Estimates from a network trained on simulations for materials that may not exist:

| Compound | Theory | Remark | Work of separation [J/m²] |
|---|---|---|---|
| Hf(0001) on Pb-ended PbTiO3(100) (tetragonal perovskite structure) | ML-r²SCAN+rVV10 | this method failed a lab check | 1.73 |